{"compound": "γ-Ca2GeO4(100)/rhombohedral NaLuS2(10-14) stack", "method": "ML-r²SCAN+rVV10 with HSE06 band edges", "valence-band offset (Ca2GeO4 minus NaLuS2) [eV]": -2.08}
{"compound": "Pn-3m Cu2O(111) on P-421m BaSe3(001), fit 2", "method": "ML-r²SCAN+rVV10 with HSE06 band edges", "valence-band offset (Cu2O minus BaSe3) [eV]": 0.63}
{"compound": "rhombohedral NaHF2(01-12)/A-Nd2O3(0001) stack", "method": "ML-r²SCAN+rVV10 with HSE06 band edges", "remark": "4f levels left out", "valence-band offset (NaHF2 minus Nd2O3) [eV]": -4.14}
{"compound": "P63/mmc YCuO2(11-20) on Cmcm Ta3N5(110)", "method": "ML-r²SCAN+rVV10 with HSE06 band edges", "valence-band offset (YCuO2 minus Ta3N5) [eV]": -0.11}